Properties predicted by machine learning for possibly hypothetical materials (not first-principles results)

Zn2SiO4-II, F_i center
functional: an ML model of the study of a defect (r2SCAN, against HSE06's band edges)
remark: further charges may be stable
formation energy of the defect with the Fermi level at mid-gap, under growth conditions that favour it: 2.41 eV

BeSnAs2 [I-42d, tetragonal], Be_Sn center, in the growth that favours it most
functional: ML-r2SCAN with HSE06 band edges
remark: further charges may be stable
formation energy with the Fermi level at midgap: 0.41 eV

BaAl2O4 [P6_3, hexagonal], Cl_O center, in the growth that favours it most
functional: ML-r2SCAN with HSE06 band edges
remark: further charges may be stable
formation energy with the Fermi level at midgap: 1.09 eV

Ba2YBiO6 [Fm-3m, cubic], Hf_i center
functional: an ML model of the study of a defect (r2SCAN, against HSE06's band edges)
remark: further charges may be stable
formation energy of the defect with the Fermi level at mid-gap, under growth conditions that favour it: 4.60 eV

MgCd2Se3 [Imm2, orthorhombic], Vac_Se center, in the growth that favours it most
functional: ML-r2SCAN+rVV10 with HSE06 band edges
remark: further charges may be stable
formation energy with the Fermi level at midgap: 1.60 eV

As8S9 [P2/c], Sn on As's site
functional: an ML model of the study of a defect (r2SCAN+rVV10, against HSE06's band edges)
remark: further charges may be stable
formation energy of the defect with the Fermi level at mid-gap, under growth conditions that favour it: 1.08 eV

Cu2BeSnSe4 [I-4, tetragonal], Vac_Se center, in the growth that favours it most
functional: ML-r2SCAN with HSE06 band edges
remark: further charges may be stable
formation energy with the Fermi level at midgap: 1.25 eV

ScPtSb [F-43m, cubic], Cu_Sb center, in the growth that favours it most
functional: ML-r2SCAN with HSE06 band edges
remark: further charges may be stable
formation energy with the Fermi level at midgap: 1.83 eV